These calculated values have been blurred a little, so none is exact.

As for 1L-PtSSe/1L-PtSe₂ (remark: this method failed a lab check: barrier for holes), the valence band offset E_v(PtSe₂) − E_v(PtSSe) with approximate r²SCAN+rVV10 with HSE06 band edges comes out at about 0.3 eV.
When GaAs on Ge(001) with Be incorporated on Ge sites at the interface (1.55×10¹⁴ per cm²) is treated with approximate r²SCAN, the site energy when replacing a host atom in the third germanium atomic layer, with the main interface site taken as zero is about 0.7 eV.
Property: conduction band offset E_c(ZnPdF₆) − E_c(InGaZnO₄); system: the ZnPdF₆(01-12) (R-3)/InGaZnO₄(11-20) (R3m) interface; approximate r²SCAN+rVV10 with HSE06 band edges value: about -1.25 eV.
The approximate PBE0 functional places the transition level (3-/4-) above E_v for a pair made of a B-site vacancy and a Si atom occupying a B lattice site (V(B)–Si(B)) in h-boron nitride (P6₃/mmc) (remark: Si_B–v_B(-3) may not be converged; Si_B–v_B(-4) may not be converged; at or just beyond a band edge in HSE06) at about 5.9 eV.
Approximate HSE predicts the site energy w.r.t. the main interface site (substitutional, bulk-like Si) for Te in place of Ge or Si at the interface of Si0.75Ge0.25 on Si(001) (1.69×10¹⁴ per cm²) (remark: the alloy is an ordered stand-in) to be about 0.00 eV.
Turning to the junction between AlₓGa₁₋ₓN (x = 0.75) and InₓGa₁₋ₓN (x = 0.0625) on a (0001) GaN substrate, the approximate HSE06 with spin–orbit coupling conduction band offset E_c(In₀.₀₆₂₅Ga₀.₉₃₇₅N) − E_c(Al₀.₇₅Ga₀.₂₅N) amounts to -1.18 eV.
